Estimated by a model fitted to DFT

4H-SiC (space group P63mc), P on C's site next to a vacancy of Si by estimated HSE06 hybrid DFT => pair binding energy (isolated defects minus complex) for P(C) (q = +1) + v(Si) (q = -4) → (P(C)-v(Si)) (q = -3) 3.77 eV
polar orthorhombic hafnium oxide (space group Pca2_1), substitutional La on the Hf site paired with substitutional Br on the O site by ML-estimated HSE06 hybrid DFT => pair binding energy (isolated defects minus complex) for neutral defects 5.17 eV
Si (silicon), Si self-interstitial paired with N in an interstitial position by estimated HSE06 hybrid DFT => pair binding energy (isolated defects minus complex) for N(i) (q = -1) + Si(i) (q = 0) → (N(i)-Si(i)) (q = -1) 2.8 eV